Surrogate-model predictions

Formula, Space group, Case, Theory, Result
zinc-blende GaP, -, Cd_Ga-Fe_Ga complex, estimated HSE06, energy gain upon Cd_Ga(-1) + Fe_Ga(0) → Cd_Ga–Fe_Ga(-1) 0.11 eV
4H-SiC, -, 1NN complex of an extra Be atom between lattice sites with N at a site normally held by Si, ML-HSE06, charge-neutral pair binding energy 2.34 eV
c-In2O3, -, single Zr atom replacing In paired with the La_In substitutional defect at nearest-neighbour distance, ML-predicted HSE06, binding energy of the pair in charge state +2 -0.11 eV
HfZrO4, Pc, "Fe_i interstitial beside scandium at a zirconium site, an ordered alloy", estimated HSE06, binding energy associated with Sc_Zr(-1) + Fe_i(+2) → Sc_Zr–Fe_i(+1) 0.65 eV
"crystalline InGaZnO4, with Ga and Zn ordered in rows", -, complex of Ba on the Zn site and a Lu atom occupying a Ga site, surrogate HSE06, "binding energy, neutral complex from neutral partners 0.13 eV"
α-quartz SiO2, -, nearest-neighbor pair of a K_i interstitial and Ga on the O site, ML-predicted HSE06, binding energy (positive if they attract) (Ga_O(-1) + K_i(+1) → Ga_O–K_i(0)) 1.69 eV
wurtzite GaN, P63mc, Y at a Ga site beside I in place of one N atom, ML-estimated HSE06, pair binding energy at total charge 0 0.17 eV
zinc-blende GaAs, -, Sr on Ga's site next to interstitial Cr, ML-predicted HSE06, binding energy with the Fermi level at the valence band's top 0.82 eV
β-Ga2O3, C2/m, extra C atom between lattice sites in the first coordination shell of Cu at an interstitial site, ML-estimated HSE06, binding energy (positive if they attract) (C_i(0) + Cu_i(+1) → C_i–Cu_i(+1)) 0.66 eV
wurtzite ZnO, -, Zn monovacancy adjacent to C on the O sublattice, estimated HSE06, binding energy (positive if they attract) (between neutral defects) 3.59 eV
rock-salt MgO, -, K on the Mg sublattice directly beside the F_O substitutional defect, ML-HSE06, binding energy (positive if they attract) (F_O(+1) + K_Mg(+1) → F_O–K_Mg(+2)) 0.24 eV
monoclinic HfO2, P21/c, nearest-neighbor pair of an oxygen atom occupying a hafnium site and niobium replacing a hafnium atom, ML-predicted HSE06, binding energy (positive if they attract) (Nb_Hf(0) + O_Hf(-4) → Nb_Hf–O_Hf(-4)) 0.8 eV
C-type Sc2O3, -, Be atom at an interstitial site beside a Zn atom occupying a Sc site, ML-estimated HSE06, complex binding energy for total charge +3 0.1 eV
diamond, -, B on C's site next to interstitial H, ML-estimated HSE06, binding energy of the pair in charge state 0 2.07 eV
theta-Al2O3, C2/m, Ta substituting for Al with Ag on the Al sublattice as its nearest neighbour, ML-HSE06, pair binding energy for a Fermi level at mid-gap 2.21 eV
zinc-blende CdTe, F-43m, Cl on Te's site next to Ta on Cd's site, surrogate HSE06, "energy lowering upon pairing, Cl_Te(+1) + Ta_Cd(+1) + e⁻ → Cl_Te–Ta_Cd(+1) -0.11 eV"